{"formula": "tetragonal MgIr2Li2", "sg": "I4/mmm", "xc": "ML-DFT-r2SCAN", "imaginary part of the interband dielectric function at 2 eV": 17.0}
{"formula": "orthorhombic BaAgGa2Ge", "sg": "Imm2", "xc": "ML-DFT-r2SCAN", "imaginary part of the interband dielectric function at 2 eV": 21.4}
{"formula": "cubic SrRu4P12", "sg": "Im-3", "xc": "ML-DFT-r2SCAN", "imaginary part of the interband dielectric function at 2 eV": 4.18}
{"formula": "monoclinic CaNiSb", "sg": "C2/m", "xc": "ML-r2SCAN+rVV10", "imaginary part of the interband dielectric function at 2 eV": 10.9}
{"formula": "cubic EuPo", "sg": "Pm-3m", "xc": "ML-DFT-r2SCAN", "imaginary part of the interband dielectric function at 2 eV": 2.74}
{"formula": "tetragonal Na6Tl2Ni10Bi3", "sg": "P-4m2", "xc": "ML-DFT-r2SCAN", "imaginary part of the interband dielectric function at 2 eV": 12.0}
{"formula": "tetragonal CaTaN2", "sg": "P4/mmm", "xc": "ML-DFT-r2SCAN", "imaginary part of the interband dielectric function at 2 eV": 2.14}
{"formula": "La6Nd2MgGaGe4", "sg": "Cm", "xc": "ML-DFT-r2SCAN", "imaginary part of the interband dielectric function at 2 eV": 17.7}
{"formula": "hexagonal La3Ag13B2", "sg": "P6/mmm", "xc": "ML-DFT-r2SCAN", "imaginary part of the interband dielectric function at 2 eV": 10.9}
{"formula": "tetragonal LaSc3Al40Au8", "sg": "I4/mmm", "xc": "ML-DFT-r2SCAN", "imaginary part of the interband dielectric function at 2 eV": 30.1}
{"formula": "trigonal Hf2ZrPt3", "sg": "P-3m1", "xc": "ML-DFT-r2SCAN", "imaginary part of the interband dielectric function at 2 eV": 14.0}
{"formula": "Sr4CoAgO7", "sg": "Pm-3m", "xc": "ML-DFT-r2SCAN", "imaginary part of the interband dielectric function at 2 eV": 2.31}
{"formula": "rhombohedral Y12Mg5GaNi4", "sg": "R-3m", "xc": "ML-DFT-r2SCAN", "imaginary part of the interband dielectric function at 2 eV": 15.1}
{"formula": "LaNiPN", "sg": "P4/nmm", "xc": "ML-DFT-r2SCAN", "imaginary part of the interband dielectric function at 2 eV": 4.50}
{"formula": "tetragonal La2RhHf8", "sg": "P4/mmm", "xc": "ML-DFT-r2SCAN", "imaginary part of the interband dielectric function at 2 eV": 22.4}
{"formula": "orthorhombic Sc5SiSb4", "sg": "Cmcm", "xc": "ML-DFT-r2SCAN", "imaginary part of the interband dielectric function at 2 eV": 14.8}